zinc (10-10)–monolayer hafnium diselenide interface by ML-r2SCAN+rVV10 with HSE06 band edges (remark: this method failed a lab check) -> electron injection barrier 0.24 eV
PdBi2–monolayer germanium selenide interface by ML-r2SCAN+rVV10 with HSE06 band edges (remark: this method failed a lab check) -> electron injection barrier 0.73 eV
monolayer Bi2Se3 on Au(110) by ML-r2SCAN+rVV10 with HSE06 band edges (remark: this method failed a lab check) -> electron injection barrier -0.77 eV
iron (100)–monolayer MoSSe (Se side down) interface by ML-r2SCAN+rVV10 with HSE06 band edges (remark: this method failed a lab check) -> electron injection barrier 0.63 eV
titanium nitride (100)–monolayer α-In2Se3 (tetrahedral indium down) interface by ML-r2SCAN+rVV10 with HSE06 band edges (remark: this method failed a lab check) -> electron injection barrier -0.11 eV
gold (100)–monolayer bismuth selenide interface by ML-r2SCAN+rVV10 with HSE06 band edges (remark: this method failed a lab check) -> electron injection barrier -0.71 eV
Nb2CS2–monolayer MoSSe (S side down) interface by ML-r2SCAN+rVV10 with HSE06 band edges (remark: this method failed a lab check) -> electron injection barrier 1.20 eV
monolayer ZrNCl on Os(0001) by ML-r2SCAN+rVV10 with HSE06 band edges (remark: this method failed a lab check) -> electron injection barrier 0.36 eV
antimony (01-12)–monolayer zirconium diselenide interface by ML-r2SCAN+rVV10 with HSE06 band edges (remark: this method failed a lab check) -> electron injection barrier 0.23 eV
lead (111)–monolayer tin monosulfide interface by ML-r2SCAN+rVV10 with HSE06 band edges (remark: this method failed a lab check) -> electron injection barrier 0.77 eV
PtTe–monolayer gallium selenide interface by ML-r2SCAN+rVV10 with HSE06 band edges (remark: this method failed a lab check) -> electron injection barrier 1.36 eV
ruthenium aluminide (110)–monolayer tungsten diselenide interface by ML-r2SCAN+rVV10 with HSE06 band edges (remark: this method failed a lab check) -> electron injection barrier 0.86 eV
Td-WTe2–monolayer tin monoxide interface by ML-r2SCAN+rVV10 with HSE06 band edges (remark: this method failed a lab check) -> electron injection barrier 2.48 eV
copper (100)–monolayer bismuth selenide interface by ML-r2SCAN+rVV10 with HSE06 band edges (remark: this method failed a lab check) -> electron injection barrier -0.80 eV
niobium diselenide–monolayer platinum disulfide interface by ML-r2SCAN+rVV10 with HSE06 band edges (remark: this method failed a lab check) -> electron injection barrier 1.40 eV
monolayer α-In2Se3 (octahedral In down) on MoSi2(110) by ML-r2SCAN+rVV10 with HSE06 band edges (remark: this method failed a lab check) -> electron injection barrier -0.52 eV